Estimated by a model fitted to DFT

According to ML-predicted r²SCAN+rVV10, Fd-3m YNi2(110) on Pm-3n V3Sb(110) has an interfacial work of separation of 5.5 J/m².
According to ML-predicted r²SCAN+rVV10, I41md NbAs(001) on I-42d SiO2(001) (remark: this method failed a lab check: work of separation) has an interfacial work of separation of 3.1 J/m².
According to ML-predicted r²SCAN+rVV10, P63/mmc Be(10-11) on Fm-3m K2Pt(111) (remark: this method failed a lab check: work of separation) has an interfacial work of separation of 0.6 J/m².
At the ML-predicted r²SCAN+rVV10 level, a cubic V3Si(100)/CuAu-type NbIr(101) junction shows an interfacial work of separation of 4.8 J/m².
At the ML-predicted r²SCAN+rVV10 level, a rhombohedral Sr2NI(10-14)/orthorhombic PbCl2(001) junction shows an interfacial work of separation of 0.5 J/m².
According to ML-predicted r²SCAN+rVV10, a hexagonal Ti2AlC(0001)/rhombohedral Ga2O3(01-12) junction (remark: this method failed a lab check: work of separation) has an interfacial work of separation of 4.2 J/m².
At the ML-predicted r²SCAN+rVV10 level, P6/mmm NbAu2(10-10) on P42/nmc HfO2(001) (remark: this method failed a lab check: work of separation) shows an interfacial work of separation of 2.2 J/m².
At the ML-predicted r²SCAN+rVV10 level, a hexagonal Pd2Ge(11-21)/D019 Ti3Al(10-10) junction shows an interfacial work of separation of 3.7 J/m².
According to ML-predicted r²SCAN+rVV10, a hexagonal TaSi2(0001)/InSe(0001) (P6_3/mmc) junction (remark: this method failed a lab check: work of separation) has an interfacial work of separation of 0.7 J/m².
According to ML-predicted r²SCAN+rVV10, a hexagonal NbAu2(11-20)/orthorhombic V3B4(110) junction has an interfacial work of separation of 3.9 J/m².
According to ML-predicted r²SCAN+rVV10, a tetragonal WSi2(001)/cubic KMgF3(100) junction (remark: this method failed a lab check: work of separation) has an interfacial work of separation of 0.5 J/m².
According to ML-predicted r²SCAN+rVV10, P42/mnm V8N(100) on Pm-3m TiRe(110) has an interfacial work of separation of 6.5 J/m².